Estimates, from a fitted model

ML-estimated band gap [eV]:
KCl0.94I0.06: 7.81
HfTeO: 1.23
Zn0.85Sn0.15S: 2.75
Ca0.3La2.7OsO7: 1.28
Rb10Zn4Ge4S17: 3.30
RbNa3PbO4: 2.35
NaSc0.91Fe0.09O2: 3.90
CoAlS: 0.67
Na2Mg3S4O12: 6.28
ZnIn2Se2.09Te1.91: 1.59
Ge0.23Pb0.77Se: 0.33
BaAlSeF: 1.90
Al0.8B0.2N: 5.91
As4RuSn4: 0.44
Tm0.1In0.9SbO4: 3.77
CoH2C1.8Al0.2N4: 3.22
BaZn0.48Cu0.52S2O8: 3.15
Sc2LaBO6: 5.68
Pr3Mg3Ag4IrS11: 1.81
LaBa3ScTe6: 1.14
CrAgSe1.8S0.2: 0.55
ZrH3CBr3 (Pnma): 3.15
EuAl8Te4S9: 2.82
GdBe3Si3P7: 1.42